Machine-learning estimates, not calculations

{"compound": "TiB(101)/Ta(100) stack", "method": "ML-estimated r2SCAN+rVV10", "interfacial work of separation [J/m²]": 4.78}
{"compound": "P4/nmm BaHCl(001) on Pm-3m BaZrO3(100)", "method": "ML-estimated r2SCAN+rVV10", "interfacial work of separation [J/m²]": 0.78}
{"compound": "TiAl3(001)/CuRhO2(01-12) stack", "method": "ML-estimated r2SCAN+rVV10", "remark": "this method failed a lab check: work of separation", "interfacial work of separation [J/m²]": 3.39}
{"compound": "BaB2Se6(001)/ScN(100) stack", "method": "ML-estimated r2SCAN+rVV10", "interfacial work of separation [J/m²]": 0.43}
{"compound": "SrZn2As2(10-11)/Li3As(10-10) stack", "method": "ML-estimated r2SCAN+rVV10", "interfacial work of separation [J/m²]": 0.67}
{"compound": "cubic TaN(100)/PaAs2(001) stack", "method": "ML-estimated r2SCAN+rVV10", "interfacial work of separation [J/m²]": 1.63}
{"compound": "CuZn(110)–SnO2(110) interface", "method": "ML-estimated r2SCAN+rVV10", "remark": "this method failed a lab check: a work of adhesion's change between two substrates", "interfacial work of separation [J/m²]": 1.63}
{"compound": "P4/mbm Hf3Si2(100) on R-3m RbHoO2(0001)", "method": "ML-estimated r2SCAN+rVV10", "remark": "this method failed a lab check: work of separation", "interfacial work of separation [J/m²]": 0.36}
{"compound": "LiZn(110)/Zr5Te6(11-20) stack", "method": "ML-estimated r2SCAN+rVV10", "interfacial work of separation [J/m²]": 1.47}
{"compound": "Ni2Ge(100)/MoO3(100) stack", "method": "ML-estimated r2SCAN+rVV10", "remark": "this method failed a lab check: work of separation", "interfacial work of separation [J/m²]": 1.22}
{"compound": "Bi(01-12)/Cu3NbS4(110) stack", "method": "ML-estimated r2SCAN+rVV10", "remark": "this method failed a lab check: work of separation", "interfacial work of separation [J/m²]": 0.52}
{"compound": "TiAlN2(110) [rock salt (100)]/FeNi(101) stack", "method": "ML-estimated r2SCAN+rVV10", "interfacial work of separation [J/m²]": 2.65}
{"compound": "Fm-3m ScAs(100) on Pnnm CaCl2(110)", "method": "ML-estimated r2SCAN+rVV10", "remark": "this method failed a lab check: work of separation", "interfacial work of separation [J/m²]": 0.47}
{"compound": "ZrTe5(010)/K2PtS2(011) stack", "method": "ML-estimated r2SCAN+rVV10", "remark": "this method failed a lab check: work of separation", "interfacial work of separation [J/m²]": 0.28}
{"compound": "tetragonal HfO2(100)/rhombohedral Ga2O3(01-12) stack", "method": "ML-estimated r2SCAN+rVV10", "interfacial work of separation [J/m²]": 2.15}
{"compound": "Hf2Si(101)/CuCrO2(1-102) stack", "method": "ML-estimated r2SCAN+rVV10", "remark": "this method failed a lab check: work of separation", "interfacial work of separation [J/m²]": 2.24}
{"compound": "P63/mmc Ti(0001) on Cmcm CaTi2O4(001)", "method": "ML-estimated r2SCAN+rVV10", "interfacial work of separation [J/m²]": 3.14}
{"compound": "NdHg(100)/ZrN(100) stack", "method": "ML-estimated r2SCAN+rVV10", "interfacial work of separation [J/m²]": 1.92}
{"compound": "Pt2Ge3(001)/PdSi(011) stack", "method": "ML-estimated r2SCAN+rVV10", "interfacial work of separation [J/m²]": 2.49}
{"compound": "Ba2ZnN2(110)/Tl2O(0001) stack", "method": "ML-estimated r2SCAN+rVV10", "interfacial work of separation [J/m²]": 0.54}
{"compound": "TaAs2(20-1)/ZnSb2O6(101) stack", "method": "ML-estimated r2SCAN+rVV10", "remark": "this method failed a lab check: work of separation", "interfacial work of separation [J/m²]": 1.07}
{"compound": "P-3m1 Ti2O(01-11) on P63/mmc Sr(10-10)", "method": "ML-estimated r2SCAN+rVV10", "interfacial work of separation [J/m²]": 1.24}
{"compound": "Zn(0001)–LiF(001) interface", "method": "ML-estimated r2SCAN+rVV10", "remark": "this method failed a lab check: a work of adhesion's change between two substrates", "interfacial work of separation [J/m²]": 0.25}
{"compound": "BiSe2(10-1)/SnSe(100) (Pnma) stack", "method": "ML-estimated r2SCAN+rVV10", "interfacial work of separation [J/m²]": 0.44}
{"compound": "PbTe(110)/CaPtO3(110) stack", "method": "ML-estimated r2SCAN+rVV10", "interfacial work of separation [J/m²]": 1.13}
{"compound": "YGe(010)/ZrSe2(0001) stack", "method": "ML-estimated r2SCAN+rVV10", "remark": "this method failed a lab check: work of separation", "interfacial work of separation [J/m²]": 1.46}
{"compound": "Nb2AlC(10-10)/TiO2(100) (P4_2/mnm) stack", "method": "ML-estimated r2SCAN+rVV10", "remark": "this method failed a lab check: work of separation", "interfacial work of separation [J/m²]": 1.45}
{"compound": "Pm-3m PrHg(110) on Fd-3m Si(110)", "method": "ML-estimated r2SCAN+rVV10", "remark": "this method failed a lab check: work of separation", "interfacial work of separation [J/m²]": 2.45}
{"compound": "tetragonal MoO2(100)/KAuO2(011) stack", "method": "ML-estimated r2SCAN+rVV10", "remark": "this method failed a lab check: work of separation", "interfacial work of separation [J/m²]": 0.48}
{"compound": "MgF2(110)/PtO2(010) stack", "method": "ML-estimated r2SCAN+rVV10", "interfacial work of separation [J/m²]": 0.51}
{"compound": "Im-3m Ta(110) on F-43m TiCoSb(100)", "method": "ML-estimated r2SCAN+rVV10", "remark": "this method failed a lab check: work of separation", "interfacial work of separation [J/m²]": 3.51}
{"compound": "I41/amd Mo2N(101) on P63/mmc Cr2AlC(0001)", "method": "ML-estimated r2SCAN+rVV10", "interfacial work of separation [J/m²]": 5.27}